Machine-learning estimates, not calculations

* cubic Fe (110) on a hexagonal Re (10-11) substrate: ML-predicted r²SCAN+rVV10 work of separation per unit area 5.28 J m⁻²